# Properties predicted by machine learning for possibly hypothetical materials (not simulated directly)

ML-r²SCAN predicts that LaZn2AlI4 (P-3m1) has a Young's modulus (Y) of 15.5 GPa.